Approximate values from a learned model (not first-principles results).

CuGePS [#160], Fe_Cu, at the defect's most favorable μ limit by ML-r2SCAN with HSE06 band edges (remark: further charges may be stable) -> formation energy with Fermi level in mid gap 1.00 eV
Hf [P63/mmc], dilute Si solute by ML-r²SCAN -> heat of solution from its element -0.59 eV
Ni6Si2O [#189], (11-21) slab by ML-RPBE -> adsorption energy of C by RPBE 1.96 eV
amorphous Bi27Mg10Se63 by ML-r2SCAN+rVV10 (remark: a learned potential made the glass) -> density 5.75 g/cm³